Mg₂P₂Se₆ (#148), chlorine on the selenium site | ML-hybrid DFT (HSE06) (remark: further charges may be stable) | ε(+1/0) − Ev: 1.16 eV
ScAl₇N₈ (#8), tin on the nitrogen site | ML-hybrid DFT (HSE06) (remark: further charges may be stable) | ε(+1/0) − Ev: 2.54 eV